Output of a DFT surrogate for materials that may not exist (not simulated directly).

- orthorhombic VB(111) grown on monoclinic TaSe3(001): ML-r²SCAN+rVV10 Φ(VB) − Φ(TaSe3) -0.73 eV
- body-centered cubic Na(110) grown on cubic ThN(100): ML-r²SCAN+rVV10 Φ(Na) − Φ(ThN) 0.53 eV
- rhombohedral Bi3Se4(0001) grown on MgCu2-type YPt2(110), fit 3: ML-r²SCAN+rVV10 Φ(Bi3Se4) − Φ(YPt2) 0.78 eV
- cubic YbHg(110) grown on B2 TbZn(111): ML-r²SCAN+rVV10 Φ(YbHg) − Φ(TbZn) -0.22 eV